Estimated by a model fitted to DFT

Crystal	Method	Work of separation [J/m2]
Fm-3m VN(100) on Pm-3m YMg(100)	ML-r2SCAN+rVV10	2.21